Approximate values from a learned model for known or invented materials (not simulated directly).

With ML-r²SCAN+U, we obtain for Ga₂CrMoO₆ (C2/c) (calculated at 300 K) an isotopically pure lattice thermal conductivity of 27.5 W/m·K. Calculations on GeSi₂S₆ (C2/c) (calculated at 300 K) with ML-r²SCAN+rVV10 yield an isotopically pure lattice thermal conductivity of 3.22 W/m·K. Calculations on Ag₂SiTe₃ (P3) (calculated at 300 K) with ML-r²SCAN+rVV10 yield an isotopically pure lattice thermal conductivity of 0.42 W/m·K. With ML-DFT-r2SCAN, we obtain for Sn₂O(SO₄) (P4̄2₁c) (temperature: 300) a directionally averaged lattice thermal conductivity κl at room temperature for a monoisotopic composition (Peierls–Boltzmann equation, r2SCAN) of 0.66 W/m·K. Calculations on Zn3SeS2 (Cc) with ML-r²SCAN+rVV10 yield a directionally averaged lattice thermal conductivity κl at room temperature for a monoisotopic composition (Peierls–Boltzmann equation, r2SCAN) of 19.0 W/m·K. With ML-r²SCAN+rVV10, we obtain for RbAlBr4 (Pnna) (at 300 K) an isotopically pure lattice thermal conductivity of 0.35 W/m·K. With ML-r²SCAN+rVV10, we obtain for In₃Bi₃S₈ (P1̄) (calculated at 300 K) an isotopically pure lattice thermal conductivity of 0.67 W/m·K. Calculations on Al8GaB7N16 (P21/m) (temperature: 300) with ML-DFT-r2SCAN yield a directionally averaged lattice thermal conductivity κl at room temperature for a monoisotopic composition (Peierls–Boltzmann equation, r2SCAN) of 51 W/m·K. With ML-r²SCAN+rVV10, we obtain for Li₂CaH₄ (Pbam) a directionally averaged lattice thermal conductivity κl at room temperature for a monoisotopic composition (Peierls–Boltzmann equation, r2SCAN) of 6.3 W/m·K. With ML-DFT-r2SCAN, we obtain for Zn₃O₂Br₂ (P2₁/c) (calculated at 300 K) an isotopically pure lattice thermal conductivity of 1.08 W/m·K. Calculations on Ba₃BiN (R3̄m) (temperature: 300) with ML-r²SCAN+rVV10 yield a directionally averaged lattice thermal conductivity κl at room temperature for a monoisotopic composition (Peierls–Boltzmann equation, r2SCAN) of 1.06 W/m·K. Calculations on PtBrCl₃ (Cc) with ML-r²SCAN+rVV10 yield a directionally averaged lattice thermal conductivity κl at room temperature for a monoisotopic composition (Peierls–Boltzmann equation, r2SCAN) of 1.51 W/m·K. With ML-DFT-r2SCAN, we obtain for TbY₃Ti₄V₄N₁₆ (Pc) (calculated at 300 K) an isotopically pure lattice thermal conductivity of 2.95 W/m·K. Calculations on CuCrO₄ (P2₁/m) (calculated at 300 K) with ML-r²SCAN+rVV10 yield an isotopically pure lattice thermal conductivity of 4.4 W/m·K. Calculations on BeIn2O4 (I-42d) (temperature: 300) with ML-DFT-r2SCAN yield a directionally averaged lattice thermal conductivity κl at room temperature for a monoisotopic composition (Peierls–Boltzmann equation, r2SCAN) of 8.6 W/m·K. Calculations on GeCd₂S₃ (Cmc2₁) with ML-DFT-r2SCAN yield a directionally averaged lattice thermal conductivity κl at room temperature for a monoisotopic composition (Peierls–Boltzmann equation, r2SCAN) of 2.88 W/m·K. Calculations on Ag₄HfTe₄ (I4̄2m) with ML-r²SCAN+rVV10 yield a directionally averaged lattice thermal conductivity κl at room temperature for a monoisotopic composition (Peierls–Boltzmann equation, r2SCAN) of 0.80 W/m·K. With ML-DFT-r2SCAN, we obtain for MgO₂ (C2/c) (calculated at 300 K) an isotopically pure lattice thermal conductivity of 30.9 W/m·K. With ML-r²SCAN+U, we obtain for MgZr₄(PO₄)₆ (R3̄) (calculated at 300 K) an isotopically pure lattice thermal conductivity of 1.55 W/m·K. With ML-DFT-r2SCAN, we obtain for BaMg₂(AsO₄)₂ (R3̄) (calculated at 300 K) an isotopically pure lattice thermal conductivity of 3.5 W/m·K. Calculations on Sr₂La₂O₅ (I4̄m2) (calculated at 300 K) with ML-DFT-r2SCAN yield an isotopically pure lattice thermal conductivity of 2.79 W/m·K. With ML-DFT-r2SCAN, we obtain for H7C11 (P21) (at 300 K) an isotopically pure lattice thermal conductivity of 1.92 W/m·K. Calculations on Ba₂Si₃Hg₃P₈ (P3̄m1) with ML-r²SCAN+rVV10 yield a directionally averaged lattice thermal conductivity κl at room temperature for a monoisotopic composition (Peierls–Boltzmann equation, r2SCAN) of 1.68 W/m·K. With ML-r²SCAN+rVV10, we obtain for ordered Cs₂CdGe₀.₅Si₀.₅Te₄ (Pca2₁) (temperature: 300) a directionally averaged lattice thermal conductivity κl at room temperature for a monoisotopic composition (Peierls–Boltzmann equation, r2SCAN) of 0.263 W/m·K. Calculations on Na4BaBr6 (Cmcm) (at 300 K) with ML-r²SCAN+rVV10 yield an isotopically pure lattice thermal conductivity of 0.70 W/m·K. Calculations on MnCl₂ (R3̄m) (calculated at 300 K) with ML-r²SCAN+U+rVV10 yield an isotopically pure lattice thermal conductivity of 4.2 W/m·K. Calculations on CsLaSiO₄ (P2₁/c) with ML-DFT-r2SCAN yield a directionally averaged lattice thermal conductivity κl at room temperature for a monoisotopic composition (Peierls–Boltzmann equation, r2SCAN) of 1.32 W/m·K. With ML-DFT-r2SCAN, we obtain for Ra₄GeO₆ (R3̄c) a directionally averaged lattice thermal conductivity κl at room temperature for a monoisotopic composition (Peierls–Boltzmann equation, r2SCAN) of 1.67 W/m·K. Calculations on SrMg₂Ge₃O₉ (C2) (temperature: 300) with ML-DFT-r2SCAN yield a directionally averaged lattice thermal conductivity κl at room temperature for a monoisotopic composition (Peierls–Boltzmann equation, r2SCAN) of 3.7 W/m·K. With ML-r²SCAN+U, we obtain for CaP₂O₅ (Pmmn) (calculated at 300 K) an isotopically pure lattice thermal conductivity of 3.5 W/m·K. With ML-r²SCAN+U, we obtain for CaPd(PO₄)₂ (C2/c) (calculated at 300 K) an isotopically pure lattice thermal conductivity of 4.2 W/m·K. With ML-DFT-r2SCAN, we obtain for AlHf3N5 (P-31m) (temperature: 300) a directionally averaged lattice thermal conductivity κl at room temperature for a monoisotopic composition (Peierls–Boltzmann equation, r2SCAN) of 9.6 W/m·K.